{"compound": "Al4CaCu", "space_group": "Pmma", "system": "(211) surface plane", "method": "ML-r²SCAN", "WF [eV]": 3.9}